Approximate values from a learned model for materials that may not exist (not first-principles results)

ML-r2SCAN+rVV10 run on Ca-ended CaTiO3(010) (orthorhombic perovskite type)/RuAl(110) interface (remark: this method failed a lab check) finished: equilibrium contact angle = 125 °
ML-r2SCAN+rVV10 run on CuAlO2(01−12) (delafossite type)/Co(0001) interface (remark: this method failed a lab check) finished: equilibrium contact angle = 115 °